All results below come from a machine-learned surrogate that estimates what the named method would give; none is a calculation or measurement. Some random noise has been added.

Within the ML-estimated DFT-HSE06 approximation, the binding energy (positive if they attract) (between neutral defects) for an interstitial F atom neighboring F at a substitutional site in diamond cubic Si takes the value 2.8 eV.
We consider a tungsten substitutional next to a hydrogen substitutional (W<sub>Ge</sub>–H<sub>Ge</sub>) in Ge, for which the ML-estimated DFT-HSE06 pair binding energy (isolated defects minus complex) for neutral pair from neutral constituents is about 2.2 eV.
The ML-estimated DFT-HSE06 number for the complex binding energy for neutral pair from neutral constituents (energy released on pairing) of Pt on Si's site next to interstitial Pd in zinc-blende SiGe (F-43m, an ordered alloy) is 1.9 eV.
We consider a vacancy of Si next to interstitial Ni in zinc-blende SiGe (F-43m, an ordered alloy), for which the ML-estimated DFT-HSE06 pairing energy (positive means attraction) for neutral defects is 2.9 eV.
